{"compound": "InAs/In0.4375Ga0.5625As0.8125Sb0.1875 on InAs0.5625P0.4375(001)", "method": "ML-HSE06 + SOC", "remark": "this method failed a lab check", "E_c(second layer) - E_c(first layer) [eV]": 0.2}
{"compound": "RuZn3 deposited on AlAs(110)", "method": "ML-r2SCAN", "interfacial energy σ [J m⁻²]": 1.0}
{"compound": "Ca3Ti2O7", "space_group": "I4/mmm", "method": "ML-r2SCAN", "static relative permittivity": 146}
{"compound": "melt-quenched amorphous Hf0.41Y0.29Sn0.16Ti0.14O1.67N0.13", "method": "ML-r2SCAN+rVV10", "remark": "a learned potential made the glass", "ΔE_f [eV per atom]": -3.3}
{"compound": "Ca4HfN4", "space_group": "Cmcm", "method": "ML-HSE06", "predicted energy gap [eV]": 2.3}
{"compound": "Sn4Hf4O11", "space_group": "Pm", "method": "ML-r2SCAN", "predicted energy gap [eV]": 0.0}
{"compound": "Mo", "space_group": "Im-3m", "system": "dilute Cu solute", "method": "ML-r2SCAN", "enthalpy of solution from the pure element [eV]": 1.1}
{"compound": "Rb2Te", "space_group": "Fm-3m", "system": "(111) surface", "method": "ML-r2SCAN", "IP [eV]": 3.4}
{"compound": "HfB2 deposited on ZnTe(001)", "method": "ML-r2SCAN", "interfacial energy σ [J m⁻²]": 2.0}
{"compound": "LaLu0.5Al0.5O3/Pb0.5Sr0.5TiO3 heterostructure, (001) orientation, at the in-plane lattice constant of SrTiO3", "method": "an ML model of a dielectric-dependent hybrid + SOC", "remark": "this method failed a lab check", "E_c(second layer) - E_c(first layer) [eV]": -3.2}
{"compound": "Cu3TaTe3S", "space_group": "Ima2", "method": "ML-r2SCAN", "static relative permittivity": 9}
{"compound": "Na3Li3Sc6Ga2Te17", "space_group": "Aem2", "method": "ML-r2SCAN+rVV10", "formation energy from the elements [eV per atom]": -1.1}
{"compound": "melt-quenched amorphous GeO2-Al2O3-WO3-La2O3 (molar ratio 50:21.2:21.8:7.1)", "method": "ML-r2SCAN+rVV10", "remark": "a learned potential made the glass", "ΔE_f [eV per atom]": -2.5}
{"compound": "a-Fe74Hf15Si11", "method": "ML-r2SCAN", "remark": "a learned potential made the glass", "ΔE_f [eV per atom]": -0.1}
{"compound": "InAs/Ga0.5625In0.4375As heterostructure, (001) orientation, at the in-plane lattice constant of InAs", "method": "ML-HSE06 + SOC", "remark": "this method failed a lab check", "E_v(first layer) - E_v(second layer) [eV]": -0.2}
{"compound": "ZrO2", "space_group": "P4_2/mnm", "system": "Nb_Zr", "method": "ML-HSE06", "remark": "further charges may be stable", "charge-state transition level (1+/0) referenced to the VBM [eV]": 3.8}
{"compound": "a-Ga0.7Al0.3O1.5/4H-SiC", "method": "ML-r2SCAN with hybrid band edges", "remark": "a learned potential made the glass; this method failed a lab check", "conduction-band offset ΔE_c (insulator relative to the semiconductor) [eV]": -0.6}
{"compound": "Ga0.875Al0.125Sb/Al0.375In0.625As heterostructure, (001) orientation, at the in-plane lattice constant of AlSb", "method": "ML-HSE06 + SOC", "remark": "this method failed a lab check", "E_c(second layer) - E_c(first layer) [eV]": -0.5}
{"compound": "SeV6", "space_group": "R-3m", "method": "ML-r2SCAN", "formation energy from the elements [eV per atom]": -0.2}
{"compound": "Li(110) on LaScO3(100) (orthorhombic perovskite structure)", "method": "ML-r2SCAN+rVV10", "remark": "this method failed a lab check", "work of separation [J m⁻²]": 1.2}
{"compound": "SiC", "space_group": "P63mc", "system": "interstitial As", "method": "an ML model of the study of a defect (r2SCAN, against HSE06's band edges)", "remark": "further charges may be stable", "defect formation energy E_f (E_F at midgap, most favorable chemical potentials) [eV]": 8.7}
{"compound": "Ba2MgHfS5", "space_group": "Cmc2_1", "method": "ML-r2SCAN+rVV10", "predicted energy gap [eV]": 1.6}
{"compound": "KEuSiS3", "space_group": "C2/m", "system": "temperature: 300", "method": "ML-r2SCAN", "directionally averaged lattice thermal conductivity κ_l at 300 K for a monoisotopic composition (Peierls–Boltzmann equation, r2SCAN) [W m⁻¹ K⁻¹]": 1.0}
{"compound": "Mg0.5625Hg0.4375S/AlP heterostructure, (110) orientation, at the in-plane lattice constant of GaAs", "method": "ML-HSE06 + SOC", "remark": "this method failed a lab check", "E_c(second layer) - E_c(first layer) [eV]": 0.5}
{"compound": "Fe(110) on TiO2-ended SrTiO3(001) (cubic perovskite structure)", "method": "ML-r2SCAN+rVV10 with HSE06 band edges", "n-type Schottky barrier [eV]": 0.2}
{"compound": "YAs deposited on 3C-SiC(001)", "method": "ML-r2SCAN", "interfacial energy σ [J m⁻²]": 2.4}
{"compound": "La6Zn7Ga4Si2Ge6", "space_group": "F-43m", "system": "(311) face", "method": "ML-r2SCAN", "surface energy per unit area [J m⁻²]": 0.9}
{"compound": "ScCo deposited on AlSb(001)", "method": "ML-r2SCAN with HSE06 band edges", "remark": "this method failed a lab check", "n-type Schottky barrier [eV]": 0.8}
{"compound": "Zr12Ge5C8", "space_group": "P-62m", "method": "ML-r2SCAN", "formation energy from the elements [eV per atom]": -0.9}
{"compound": "Ni8Hg3P3Pd2", "space_group": "P3m1", "system": "(11-20) face", "method": "ML-LDA", "workfunction [eV]": 5.0}
{"compound": "Y2ScMnInS7", "space_group": "Cm", "system": "(100) face, from the bulk band edges", "method": "ML-HSE06", "IP [eV]": 6.2}
{"compound": "Sn6Nb5S16", "space_group": "Cm", "method": "ML-r2SCAN+rVV10", "formation energy from the elements [eV per atom]": -0.9}